{"compound": "triclinic FeMnP₂O₇", "space_group": "P1, #1", "method": "ML-r2SCAN+U", "shear modulus of elasticity [GPa]": 46}
{"compound": "orthorhombic AlCu₃Sb₃ (aluminum copper antimonide)", "space_group": "Pnma, #62", "method": "ML-r2SCAN+rVV10", "estimated bandgap [eV]": 0.0}
{"compound": "Pd₂CsSe₃ bilayer", "method": "ML-r2SCAN+rVV10", "remark": "this method failed a lab check", "interfacial work of separation [J m⁻²]": 0.36}
{"compound": "melt-quenched amorphous hafnium tantalum barium oxide (Ta/(Hf+Ta+Ba) = 0.35, Ba/(Hf+Ta+Ba) = 0.11)", "method": "ML-DFT (r2SCAN)", "remark": "a learned potential made the glass", "dielectric constant κ (static)": 18}
{"compound": "orthorhombic Ba₂MgS₃ (barium magnesium sulfide)", "space_group": "Pnma, #62", "method": "ML-r2SCAN+rVV10", "B0 [GPa]": 47}
{"compound": "InNbO4", "space_group": "P1", "system": "(101) surface, from the bulk band edges", "method": "ML-DFT (r2SCAN)", "valence band maximum below the vacuum level [eV]": 7.2}
{"compound": "monoclinic Li₂Sc₄BAs₃Se₄", "space_group": "Cc, #9", "system": "(111̄) facet", "method": "ML-r2SCAN+rVV10", "E_surf [J m⁻²]": 0.7}
{"compound": "trigonal C₂Li₆SnO₆", "space_group": "P3c1, #158", "method": "ML-hybrid DFT (HSE06)", "estimated bandgap [eV]": 3.7}
{"compound": "monoclinic Mg₃PaN₄ (magnesium protactinium nitride)", "space_group": "P2/c, #13", "method": "ML-DFT (r2SCAN)", "shear modulus of elasticity [GPa]": 72}
{"compound": "CaMg2N2", "space_group": "P-3m1", "system": "(0001) surface, from the bulk band edges", "method": "ML-hybrid DFT (HSE06)", "valence band maximum below the vacuum level [eV]": 3.4}
{"compound": "HfTe₂–monolayer MoTe₂ interface", "method": "ML-r2SCAN+rVV10", "unrelaxed separation energy per unit area [J m⁻²]": 0.3}
{"compound": "triclinic C₁₅H₁₉NO₄", "space_group": "P1̄, #2", "method": "ML-r2SCAN+rVV10", "CBM effective mass [m_e]": 8}